Rough figures, taken from calculations and perturbed at random.

What does approximate r2SCAN+rVV10 with HSE06 band edges give for the valence-band offset (TbPO4 minus Li2PdO2) of TbPO4(110) on a Li2PdO2(011) substrate (remark: 4f levels left out)? -2.3 eV.
What does approximate r2SCAN+rVV10 with HSE06 band edges give for the valence-band offset (BaZrO3 minus LaYO3) of BaZrO3(110) on a LaYO3(100) substrate? -0.4 eV.
Result for Sr3SiO5(110) on a rhombohedral MoS2(0001) substrate, approximate r2SCAN+rVV10 with HSE06 band edges level, valence-band offset (Sr3SiO5 minus MoS2): about 0.38 eV.
Estimated valence-band offset (GeSb2Te4 minus Zr2N2S) for R-3m GeSb2Te4(0001) on P63/mmc Zr2N2S(0001) (approximate r2SCAN+rVV10 with HSE06 band edges): 1.3 eV.
For Ba2ZrO4(001) on a ZnIn2Te4(100) substrate, approximate r2SCAN+rVV10 with HSE06 band edges gives the valence-band offset (Ba2ZrO4 minus ZnIn2Te4) as -1.3 eV.
What does approximate r2SCAN+rVV10 with HSE06 band edges give for the valence-band offset (TaVO5 minus Si2N2O) of TaVO5(100) on a Si2N2O(100) substrate? -0.6 eV.
The valence-band offset (BaSnO3 minus NaH) for BaSnO3(100) on a NaH(100) substrate, according to approximate r2SCAN+rVV10 with HSE06 band edges, is about -1.89 eV.
With the approximate r2SCAN+rVV10 with HSE06 band edges functional, the valence-band offset (Ge minus ZnTe) for Ge(100) on a ZnTe(100) substrate works out to 1.3 eV.
The approximate r2SCAN+rVV10 with HSE06 band edges functional places the valence-band offset (HfO2 minus BaTiO3) for P42/nmc HfO2(100) on R3m BaTiO3(11-20) at about -0.12 eV.
With approximate r2SCAN+rVV10 with HSE06 band edges, the valence-band offset (Bi4Ge3O12 minus SrO2) for Bi4Ge3O12(100) on a SrO2(001) substrate is -1.52 eV.
When monoclinic HfO2(11-1) on a HgCdTe2(001) [zincblende (100)] substrate is treated with approximate r2SCAN+rVV10 with HSE06 band edges, the valence-band offset (HfO2 minus HgCdTe2) is about -3.1 eV.
Note on Fe3Al2Si3(001) on a ZnPdF6(12-32) substrate: valence-band offset (Fe3Al2Si3 minus ZnPdF6) with approximate r2SCAN+rVV10 with HSE06 band edges is 2.43 eV.
If you need the valence-band offset (MgB7 minus SnSb2Te4) for MgB7(001) on a SnSb2Te4(0001) substrate, approximate r2SCAN+rVV10 with HSE06 band edges gives about -0.24 eV.
The approximate r2SCAN+rVV10 with HSE06 band edges valence-band offset (ScN minus AlInP2) for ScN(100) on an AlInP2(112) [zincblende (110)] substrate is about 0.19 eV.
The approximate r2SCAN+rVV10 with HSE06 band edges functional places the valence-band offset (ZnSiO3 minus KF) for ZnSiO3(110) on a KF(100) substrate at 0.83 eV.
